Estimates, from a fitted model

ML-estimated Young's modulus [GPa]
Ti₀.₅₄Ta₀.₂₂Mn₀.₀₀₇₂V₀.₂₃₂₈N 390
Ti₀.₉Mo₀.₁C 470
Sn₂B₆Fe₂₁ 210
Zr₀.₂Ti₀.₈N₀.₉₃₅ 440
CoRu₄PB₂ 260
Ti₅.₀₆₁Al₀.₄₆₂Si₀.₁₉₈₂Ge₂.₂₇₈₈ 200
Al₀.₇Mn₀.₃ 180
TiCoSb₀.₉Ge₀.₁ 190